Cd$_{2}$Ni$_{7}$Ge$_{9}$WO$_{30}$ (001) in P2$_{1}$/c, from the bulk band edges by ML-HSE06 → ionization potential (IP) 7.80 eV
AlInN$_{2}$(100) [wurtzite (11-20)]/potassium lutetium sulfide (10-14) interface by ML-r²SCAN+rVV10 (remark: this method failed a lab check) → work of separation W$_{sep}$ 1.35 J m⁻²